Approximate values: calculated results with some random noise added.

We report the approximate hybrid DFT (HSE06) metastable transition level above valence band (-1/-2) for La on Zr's site next to La on Zr's site in HfZrO4 (Pc, an ordered alloy) as about 0.7 eV.
The approximate DFT (r2SCAN) segregation energy at the deepest site for Te in Mo at 500 K is about -1.85 eV.
We consider Al0.625Ga0.375As0.0625Sb0.9375/AlAs0.0625Sb0.9375 on GaSb(001), for which the approximate HSE06+SOC electron barrier from the first layer into the second is about 0.2 eV.
Within the approximate r²SCAN+rVV10 with HSE06 band edges approximation, the conduction offset (film less substrate) for the Ge2ON2(110) [Cmc2_1]/HfO2(100) [P4_2/nmc] heterointerface takes the value about -1.31 eV.
Note on the Al-on-Si defect in atomic layer 3 (site 1, next to 4 Si atoms) of the Si/amorphous Ti0.50Si0.50 junction, sample 11: segregation energy from the bulk with approximate r²SCAN (VASP, relaxed, k points: 4) is about -0.31 eV.
The table lists the approximate hybrid DFT (HSE06) binding energy (positive if they attract) (between neutral defects) for La on Sr's site next to Sc on Ti's site in tetragonal SrTiO3 (I4/mcm) (remark: sensitive to the host's soft mode; the perfect host can distort, which the reference lacks) as about 3.2 eV.
The table lists the approximate DFT (r2SCAN) segregation energy per defect for a Σ27(115) grain boundary in Cu with substitutional S at the loose site (2-fold supercell) as about -0.61 eV.
Note that the approximate hybrid DFT (HSE06) metastable transition level above valence band (+2/+1) for the H_i-H_i complex in theta-Al2O3 is about 5.44 eV.
